Task: estimate the ML-r2SCAN+U and HSE06 result for Sr8Ti4Ge3TeO24 (P21/c).
Answer: ε(0) 49.8

Task: estimate the ML-r²SCAN result for In2LaP3O12 (P63/m).
Answer: ε(0) 8.5